ML-r²SCAN+rVV10 with HSE06 band edges predicts that Pnma SrNbO₃(010)/Pa-3 RuTe₂(100) (remark: this method failed a lab check) has an electron barrier of -0.40 eV.
ML-r²SCAN+rVV10 with HSE06 band edges gives P6422 TaSi2(10-11) on F-43m GaN(110) (remark: this method failed a lab check) an electron barrier of 0.72 eV.
ML-r²SCAN+rVV10 with HSE06 band edges gives P4/nmm ZrSiS(001) on Fd-3m C(100), fit 3 (remark: this method failed a lab check) an electron barrier of 4.03 eV.
ML-r²SCAN+rVV10 with HSE06 band edges gives P-31c Ti₃O(0001)/P-3m1 MgAl₂C₂(0001) (remark: this method failed a lab check) an electron barrier of 1.22 eV.
ML-r²SCAN+rVV10 with HSE06 band edges predicts that Fm-3m Ag(100) on Pnma LaLuO3(111) (remark: this method failed a lab check) has an electron barrier of 3.76 eV.
ML-r²SCAN+rVV10 with HSE06 band edges predicts that Fm-3m ZrN(100)/P-43m Cu₃TaSe₄(110) (remark: this method failed a lab check) has an electron barrier of 0.59 eV.
ML-r²SCAN+rVV10 with HSE06 band edges gives Fm-3m YSb(100)/R-3c NdAlO₃(01-12) (remark: this method failed a lab check; 4f levels left out) an electron barrier of 2.22 eV.
ML-r²SCAN+rVV10 with HSE06 band edges predicts that Pmmn Ag₃Sn(100)/C2/c CaGa₄O₇(100) (remark: this method failed a lab check) has an electron barrier of 1.61 eV.
ML-r²SCAN+rVV10 with HSE06 band edges predicts that I4₁/amd YSi₂(001)/Ia-3 Ho₂O₃(100) (remark: this method failed a lab check; 4f levels left out) has an electron barrier of 1.73 eV.
ML-r²SCAN+rVV10 with HSE06 band edges predicts that Im-3m Na(111)/R-3c Al₂O₃(0001) (remark: this method failed a lab check) has an electron barrier of 3.22 eV.
ML-r²SCAN+rVV10 with HSE06 band edges predicts that Pm-3m Ni₃Ge(111)/P6₃/mmc SrCuAs(0001) (remark: this method failed a lab check) has an electron barrier of 0.83 eV.
ML-r²SCAN+rVV10 with HSE06 band edges gives P4/mmm BaNb₇O₉(001)/Pnma LaYO₃(100) (remark: this method failed a lab check) an electron barrier of 2.86 eV.